tetragonal Fe5 Os2 V16 Zn1 (space group P4/mmm) by ML-r²SCAN => interband ε_2 at 1.5 eV 38.3
monoclinic Co8 Ga3 Sr3 (space group C2/m) by ML-r²SCAN => interband ε_2 at 1.5 eV 22.6
monoclinic Ca2 Ge2 Ni1 (space group C2/m) by ML-r²SCAN => interband ε_2 at 1.5 eV 13.0
rhombohedral Ca3 Ge1 Sc3 Se8 (space group R-3m) by ML-r²SCAN => interband ε_2 at 1.5 eV 0.94
Y8IrPd2 (space group C2/m) by ML-r²SCAN => interband ε_2 at 1.5 eV 21.2
hexagonal Nb1 Pd1 Rh2 (space group P-6m2) by ML-r²SCAN => interband ε_2 at 1.5 eV 36.8
monoclinic Ga2 Rh1 Si2 (space group C2/m) by ML-r²SCAN => interband ε_2 at 1.5 eV 25.5
cubic Bi1 Ca7 O10 Pb2 (space group Fm-3m) by ML-r²SCAN => interband ε_2 at 1.5 eV 0.357
Zr14Ti21Ni28Pd3Au5 (space group R3m) by ML-r²SCAN => interband ε_2 at 1.5 eV 26.7
hexagonal N1 Nb2 Se2 (space group P63mc) by ML-r2SCAN+rVV10 => interband ε_2 at 1.5 eV 12.0
monoclinic Au6 Pt1 Sc1 (space group C2/m) by ML-r²SCAN => interband ε_2 at 1.5 eV 23.8
trigonal Ag2 Mg1 Sb2 Sn1 (space group P-3m1) by ML-r2SCAN+rVV10 => interband ε_2 at 1.5 eV 33.4
tetragonal Ag1 C2 Sr2 (space group I4/mmm) by ML-r²SCAN => interband ε_2 at 1.5 eV 5.96
SrAgRhGa (space group R3m) by ML-r2SCAN+rVV10 => interband ε_2 at 1.5 eV 11.7
trigonal Pd1 Sr2 Zn6 (space group P-3m1) by ML-r²SCAN => interband ε_2 at 1.5 eV 25.5
hexagonal B6 Rh1 Si2 (space group P-62m) by ML-r²SCAN => interband ε_2 at 1.5 eV 17.6